Surrogate-model predictions for materials that may not exist (not first-principles results):

| Compound | Space group | Functional | Plasma frequency ω_p [eV] |
|---|---|---|---|
| Ba2Zr2TiSbAu | Amm2 | ML-DFT-r2SCAN | 1.99 |